Estimates, from a fitted model

# ML-estimated band gap [electron-volts]; ML-estimated thermal conductivity k [W/(m K)]; ML-estimated formation enthalpy [eV/at.]; ML-estimated volume modulus [gigapascals]
SnCr4O7 2.3 3.51 -2.16 160
CsLuO₂ 4.6 2.19 -2.96 90
Ba₃FeS₃.₈₈Se₀.₁₂Cl 1.6 0.99 -2.02 41
NdIn₀.₆Sn₂.₄S₆ 1.2 0.68 -1.01 46
BaCu2SnTe4 (Ama2) 0.9 0.88 -0.64 33
CsW₃Br₃F₄ (P31c) 2.8 1.28 -1.74 19
Al₀.₉In₀.₁N 5.0 18.9 -1.47 190
YVMnO₅ 1.8 2.89 -2.89 110